Rough figures, taken from calculations and perturbed at random.

Density functional theory with approximate HSE06 puts the migration barrier (in all three dimensions) for Au migration by the interstitial mechanism in GaP (F-43m, zinc-blende, charge +1) at 0.14 eV.
Question: For Zn migration by the interstitial mechanism in SiC (P63mc, 4H, charge +2), what is the migration barrier (within the (0 0 1) plane) in approximate r2SCAN? Answer: 1.11 eV.
Note on Mn migration by the vacancy mechanism in TaC (Fm-3m, rock-salt, on Ta's site, paired with a vacancy of Ta) (remark: The lowest form has the vacancy as far from the guest as the definition allows, so they may repel, and be kept together only by the definition): migration barrier (in all three dimensions) with approximate r2SCAN is about 4.35 eV.
Result for Ru migration by the interstitial mechanism in AlAs (F-43m, zinc-blende, charge +2) (remark: At the highest saddle the closed shell isn't the lowest electronic state; If the spin changes on the way, to 2 unpaired electrons, the barrier in r2SCAN in the smaller cell could be as low as 2.23 eV; If the spin changes on the way, to 4 unpaired electrons, the barrier in r2SCAN could be as low as 2.14 eV; If the spin changes on the way, to 4 unpaired electrons, the barrier in HSE06 could be as low as 2.14 eV), approximate HSE06 level, migration barrier (in all three dimensions): 2.4 eV.
Entry for Zn diffusing interstitially in orthorhombic Si2N2O (neutral): approximate HSE06 migration barrier (along [0 0 1]) = about 0.84 eV.
Approximate HSE06 predicts the migration barrier (along [0 0 1]) for Na diffusing interstitially in zircon-type HfSiO4 (+1 charge state) to be 0.19 eV.
We consider diffusion of C-site S via C vacancies in diamond-cubic C (neutral) (remark: The program warned of excitonic_instability at the lowest form or on the highest hop, so an electronic state may not be the lowest), for which the approximate r2SCAN migration barrier (in all three dimensions) is 8.3 eV.
The approximate r2SCAN value of the migration barrier (within the (0 0 1) plane) for Sb diffusing interstitially in rhombohedral YOF (-1 charge state) (remark: In r2SCAN the search met a form with two or more host atoms on other elements' sites, 1.8 eV under the path's top) is about 2.55 eV.
Result for As diffusing interstitially in rutile SnO2 (+3 charge state) (remark: r2SCAN's barrier changed by -0.36 eV from the smaller supercell to the larger, so it may not be converged in the cell's size), approximate HSE06 level, migration barrier (in all three dimensions): 1.64 eV.
Question: For diffusion of S-site Cl via S vacancies in zinc blende ZnS (+1 charge state), what is the migration barrier (in all three dimensions) in approximate r2SCAN? Answer: about 2.5 eV.
